According to ML-r2SCAN meta-GGA, Ca3V10Cd4Pb3O38 (space group Cc) has an electron DOS mass mde of 2.8 m_e.

At the ML-r2SCAN meta-GGA level, Rb2RaGeSe3O11 (space group R-3) shows an electron DOS mass mde of 0.74 m_e.

At the ML-r2SCAN meta-GGA level, Cs6Y2Th2RhF22 (space group R3) shows an electron DOS mass mde of 15.1 m_e.

At the ML-r²SCAN+U level, SrGdCoMnO6 (space group P1) shows an electron DOS mass mde of 1.76 m_e.

According to ML-r²SCAN+U, LiMnGeO4 (space group C2/c) has an electron DOS mass mde of 4.1 m_e.

According to ML-r²SCAN+U, CuZnSO4 (space group Imma) has an electron DOS mass mde of 5.1 m_e.

According to ML-r2SCAN meta-GGA, RbNTe2O4F2 (space group P-1) has an electron DOS mass mde of 2.9 m_e.

At the ML-r²SCAN+rVV10 level, La8Sn2Se7S7 (space group Pmmm) shows an electron DOS mass mde of 1.10 m_e.

According to ML-r²SCAN+rVV10, C5H8BF3Se2 (space group P21/m) has an electron DOS mass mde of 4.7 m_e.

According to ML-r²SCAN+rVV10, C14H42CaN4O16 (space group C2) has an electron DOS mass mde of 6.9 m_e.

According to ML-r²SCAN+rVV10, CaCd7Te16 (space group R-3) has an electron DOS mass mde of 1.58 m_e.

According to ML-r2SCAN meta-GGA, NbAg3Pd2F14 (space group P-1) has an electron DOS mass mde of 8.3 m_e.

According to ML-r2SCAN meta-GGA, Sr4HgSn2 (space group R-3m) has an electron DOS mass mde of 1.08 m_e.

According to ML-r²SCAN+rVV10, N6H6BBrO2 (space group P21/c) has an electron DOS mass mde of 5.3 m_e.

According to ML-r²SCAN+rVV10, B23H30O9 (space group P1) has an electron DOS mass mde of 6.9 m_e.

According to ML-r²SCAN+U, Tl3NaF6 (space group R-3m) has an electron DOS mass mde of 2.32 m_e.